Calculated results with some random noise added

## monoclinic HfO2 in P21/c, monoclinic, (Mg(Hf) + H(i)) complex
approximate HSE06 results
pairing energy (isolated defects minus complex) for Fermi energy at the conduction band edge: -0.19 eV

## c-BAs, (Si(As) + V(As)) complex
approximate HSE06 results
remark: Si_As–v_As(0) can rearrange into a lower defect; v_As(0) can rearrange into a lower defect
pairing energy (isolated defects minus complex) for neutral defects: 1.1 eV

## HfZrO4 in Pc, monoclinic, (La(Hf) + La(Hf)) complex, ordered alloy
approximate HSE06 results
remark: the host may rearrange around La_Hf–La_Hf(+2); La_Hf–La_Hf can rearrange into a lower defect; the host may rearrange around La_Hf(+2)
pairing energy (isolated defects minus complex) for Fermi level at the host's own trapped hole's level: 0.29 eV

## monoclinic ZrO2 in P21/c, monoclinic, (Ge(Zr) + Nb(Zr)) complex
approximate HSE06 results
pairing energy (isolated defects minus complex) for Ge(Zr)× + Nb(Zr)• -> (Ge(Zr)–Nb(Zr))•: 0.19 eV

## alpha-Al2O3, (Hf(Al) + Mg(Al)) complex
approximate HSE06 results
pairing energy (isolated defects minus complex) for neutral defects: 7.16 eV

## cubic In2O3, (V(O) + V(O)) complex
approximate HSE06 results
pairing energy (isolated defects minus complex) for V(O)•• + V(O)•• -> (V(O)–V(O))••••: -1.23 eV

## ZnO, (Cl(O) + Sn(Zn)) complex
approximate HSE06 results
pairing energy (isolated defects minus complex) for Fermi energy at the valence band edge: -1.05 eV

## 4H-SiC in P63mc, P on C's site next to a vacancy of C
approximate HSE06 results
pairing energy (isolated defects minus complex) for P(C)• + V(C)• -> (P(C)–V(C))••: 0.65 eV